ML estimates for materials that may not exist.

| formula | space group | system | method | formation energy [eV] |
|---|---|---|---|---|
| Fe5Cu12Ag5 | C2/c | neutral Cu vacancy, Cu-rich | ML-r2SCAN | 0.86 |
| BBaInS5Zn | P21, #4 | V_S^0 defect, under sulfur-rich conditions | ML-r2SCAN+rVV10 | 1.89 |
| CaMg4O24Te6Zn | P-31m, #162 | V_Mg^0 defect, under magnesium-rich conditions | ML-r2SCAN | 10.65 |
| InNbTe2 | P21/m | neutral In vacancy, In-rich | ML-r2SCAN | 0.32 |
| low-temperature tetragonal La2NiO4 | - | V_O^0 defect, under oxygen-rich conditions | ML-r2SCAN+U | 5.18 |
| Mg2BeTe2Se | Cmc21 | neutral Se vacancy, Se-rich | ML-r2SCAN+rVV10 | 4.54 |
| Y6Rh2Ga | Immm | neutral Y vacancy, Y-rich | ML-r2SCAN | 1.94 |
| In25Si2Ge3 | Cmmm | neutral In vacancy, In-rich | ML-r2SCAN | 0.01 |